Formula	Symmetry	System	Method	Formation enthalpy [eV]
Cu2HgAsS4	Pmn21	neutral As vacancy, As-rich	ML-r2SCAN	1.56
Cs3Ba4Sr3Mg3In3	Pmma	neutral missing Ba atom, Ba-rich conditions	ML-PBEsol	1.11
CaCu9Al2	R-3m	neutral missing Ca atom, Ca-rich conditions	ML-r2SCAN	2.54
Hf5Si3	R3	neutral missing Si atom, Si-rich conditions	ML-r2SCAN	3.63
WReCoB2	Imm2	neutral missing B atom, B-rich conditions	ML-r2SCAN	1.41
NbAsF10	P-1	neutral missing Nb atom, Nb-rich conditions	ML-r²SCAN+rVV10	16.49
Mg3Ga2Se6	C2	neutral missing Ga atom, Ga-rich conditions	ML-r2SCAN	4.18
Ta2Ga3Co6Bi3Pt3	Pnma	neutral Bi vacancy, Bi-rich	ML-r2SCAN	1.84
InSiAsO6	P312	neutral missing In atom, In-rich conditions	ML-r²SCAN+rVV10	10.70
Na8AgBiP2	P21/c	neutral missing Ag atom, Ag-rich conditions	ML-r²SCAN+rVV10	0.91
C2H6SrN8O4	C2/c	neutral missing H atom, H-rich conditions	ML-r²SCAN+rVV10	2.38
RaCO3	Pbcm	neutral Ra vacancy, Ra-rich	ML-r2SCAN	10.06
Ca2Hf3C3O2	I4/mmm	neutral missing O atom, O-rich conditions	ML-PBEsol	6.61
La4NiTe4	P-43m	neutral missing Te atom, Te-rich conditions	ML-r2SCAN	4.22
ZnMn4O10	P42/mnm	neutral missing O atom, O-rich conditions	ML-r2SCAN	0.86
CsRbSc2In2F14	Cmmm	neutral missing Sc atom, Sc-rich conditions	ML-r2SCAN	16.49
Ba5In4Te4S7	Imm2	neutral missing S atom, S-rich conditions	ML-r2SCAN	2.04
Ca3Bi2V3O14	P-1	neutral missing Bi atom, Bi-rich conditions	ML-r2SCAN	4.98
VAsO5 (vanadyl arsenate)	Pc	neutral missing vanadium atom, V-rich conditions	ML-r2SCAN	12.61
MoRh3	P63/mmc	neutral Rh vacancy, Rh-rich	ML-r2SCAN	2.35
Na2SiTeO6	R3	neutral missing O atom, O-rich conditions	ML-HSE06	2.82
Si5Ni3Pd2Rh5	Pnma	neutral missing Rh atom, Rh-rich conditions	ML-PBEsol	1.55
La3Ag2Al7	Imm2	neutral La vacancy, La-rich	ML-r2SCAN	3.54
Mg3AlZn4N8	P63/mmc	neutral missing N atom, N-rich conditions	ML-r2SCAN	-0.53
Zr3SnF	P-4	neutral missing F atom, F-rich conditions	ML-r2SCAN	4.74
Be3Se11	Cm	neutral missing Se atom, Se-rich conditions	ML-r2SCAN	0.39
Pt2RhGa	P4/mmm	neutral missing Pt atom, Pt-rich conditions	ML-r2SCAN	1.49
BeB2ON2	Cmc21	neutral O vacancy, O-rich	ML-r2SCAN	7.42
Zr3Y	R-3c	neutral missing Y atom, Y-rich conditions	ML-r2SCAN	2.54
U3Co3Sn4	I-43d	neutral missing U atom, U-rich conditions	ML-r2SCAN	2.85
Y4CS	P2/m	neutral missing Y atom, Y-rich conditions	ML-r2SCAN	2.66
CuPdNO6	P42nm	neutral missing O atom, O-rich conditions	ML-r2SCAN	0.31